Estimated by a model fitted to DFT

At the ML-predicted HSE06 level, the vacancy–Lu complex (V_O–Lu_Hf) in ferroelectric orthorhombic HfO2 (remark: shallow levels aren't counted) shows a transition level ε(+1/0) measured from the VBM of 3.94 eV.